Machine-learning estimates, not calculations

the fluorite-type PtIn2(111)/hexagonal AuSn(10-11) interface was studied in surrogate r²SCAN+rVV10, where its work of separation equals 1.52 J/m². the fcc Ac(111)/hexagonal PrBr3(10-10) interface was studied in surrogate r²SCAN+rVV10 (remark: this method failed a lab check: work of separation), where its work of separation equals 0.64 J/m². Within surrogate r²SCAN+rVV10, P63/mmc NiAs(10-10) on Fm-3m Co(100) is found to have a work of separation of 2.8 J/m². Within surrogate r²SCAN+rVV10, the fcc Cu(111)/SiO2(101) (P41212) interface (remark: this method failed a lab check: work of separation) is found to have a work of separation of 1.71 J/m². Within surrogate r²SCAN+rVV10, the fcc Pd(100)/tetragonal TiGa3(001) interface is found to have a work of separation of 4.22 J/m². Within surrogate r²SCAN+rVV10, the α-B6O(10-11)/tetragonal BPO4(100) interface is found to have a work of separation of 1.67 J/m². the WC-type MoP(10-10)/cubic LaMg2(111) interface was studied in surrogate r²SCAN+rVV10, where its work of separation equals 3.12 J/m². Im-3m Na(110) on Pm-3n Nb3Ge(110) was studied in surrogate r²SCAN+rVV10, where its work of separation equals 1.4 J/m². Within surrogate r²SCAN+rVV10, Pm-3m SrTl(100) on Fm-3m Co2MnAl(111) is found to have a work of separation of 2.63 J/m². Within surrogate r²SCAN+rVV10, the hexagonal Co(0001)/trigonal La2O2Se(0001) interface (remark: this method failed a lab check: work of separation) is found to have a work of separation of 1.06 J/m². the anti-ThCr2Si2-type Gd2BiO2(001)/α-Pt2Si(112) interface was studied in surrogate r²SCAN+rVV10, where its work of separation equals 2.88 J/m². the orthorhombic BaBr2(001)/orthorhombic TlF(100) interface was studied in surrogate r²SCAN+rVV10, where its work of separation equals 0.27 J/m². Within surrogate r²SCAN+rVV10, the rhombohedral AlF3(10-14)/antifluorite K2Te(110) interface is found to have a work of separation of 0.55 J/m². Within surrogate r²SCAN+rVV10, the WC-type ZrTe(10-10)/orthorhombic Y4C5(110) interface is found to have a work of separation of 1.01 J/m². Within surrogate r²SCAN+rVV10, the hexagonal SrPd5(11-21)/cubic BaMoO3(111) interface is found to have a work of separation of 2.75 J/m². Within surrogate r²SCAN+rVV10, the β-Mo2N(001)/bcc Li(111) interface is found to have a work of separation of 2.06 J/m².